Neural-network predictions for materials that may not exist (not calculations).

Within ML-r²SCAN with HSE06 band edges, the Zr_i defect in Zr2N2S (No. 164) (growth conditions giving the lowest defect formation energy) (remark: further charges may be stable) is found to have a formation energy with the Fermi level at midgap of 3.41 eV. The V_Te defect in Zn4TeS3 (No. 215) (growth conditions giving the lowest defect formation energy) was studied in ML-r²SCAN+rVV10 with HSE06 band edges (remark: further charges may be stable), where its formation energy with the Fermi level at midgap equals 1.90 eV. The O_S defect in ZnBeS2 (No. 115) (growth conditions giving the lowest defect formation energy) was studied in ML-r²SCAN with HSE06 band edges (remark: further charges may be stable), where its formation energy with the Fermi level at midgap equals 1.80 eV. Within an ML model of the study of a defect (r²SCAN, against HSE06's band edges), Mg on Cu's site in CuGaTe2 (I-42d) (remark: further charges may be stable) is found to have a defect formation energy (DFE) with E_F at the center of the band gap, under defect-favoring growth conditions of 0.76 eV. The N_Ti defect in TiKON (No. 29) (growth conditions giving the lowest defect formation energy) was studied in ML-r²SCAN with HSE06 band edges (remark: further charges may be stable), where its formation energy with the Fermi level at midgap equals 5.24 eV. The Ga_Mg defect in MgBa3Sb2O9 (No. 194) (growth conditions giving the lowest defect formation energy) was studied in ML-r²SCAN with HSE06 band edges (remark: further charges may be stable), where its formation energy with the Fermi level at midgap equals -0.16 eV. The F_i defect in Sc2CaSe4 (No. 10) was studied in an ML model of the study of a defect (r²SCAN+rVV10, against HSE06's band edges) (remark: further charges may be stable), where its defect formation energy (DFE) with E_F at the center of the band gap, under defect-favoring growth conditions equals 1.45 eV. Within ML-r²SCAN+rVV10 with HSE06 band edges, the Br_S defect in GaAgTeS (No. 9) (growth conditions giving the lowest defect formation energy) (remark: further charges may be stable) is found to have a formation energy with the Fermi level at midgap of 0.97 eV. The Ni_Cd defect in monteponite (cadmium(II) oxide) (growth conditions giving the lowest defect formation energy) was studied in ML-r²SCAN with HSE06 band edges (remark: further charges may be stable), where its formation energy with the Fermi level at midgap equals -0.23 eV. Within ML-r²SCAN with HSE06 band edges, As on P's site in CaIn2P2 (P63/mmc) (in the growth that favours it most) (remark: further charges may be stable) is found to have a formation energy with the Fermi level at midgap of 0.00 eV. Within ML-r²SCAN+rVV10 with HSE06 band edges, the Mn_Mg defect in Mg3Te2Se (No. 9) (growth conditions giving the lowest defect formation energy) (remark: further charges may be stable) is found to have a formation energy with the Fermi level at midgap of 0.02 eV. The Cl_S defect in RuPS (No. 14) (growth conditions giving the lowest defect formation energy) was studied in ML-r²SCAN with HSE06 band edges (remark: further charges may be stable), where its formation energy with the Fermi level at midgap equals 1.67 eV.